Predictions of a model fitted to DFT for known or invented materials.

1. SrCaS2 (space group P4/mmm, tetragonal): ML-r²SCAN+rVV10 mh* 0.84 m_e